| Formula | Theory | Remark | Ideal work of separation (W_sep) [J m⁻²] |
|---|---|---|---|
| Y(0001) on TiO2-ended BaTiO3(001) (cubic perovskite structure) | ML-r2SCAN+rVV10 | this method failed a lab check | 3.25 |
| La(111)–MoO3(100) (molybdite type) interface | ML-r2SCAN+rVV10 | this method failed a lab check | 4.02 |